# Properties predicted by machine learning for materials that may not exist (not simulated directly)

CdGa4As4S (R3m); ML-r²SCAN; effective hole mass 0.44 m_0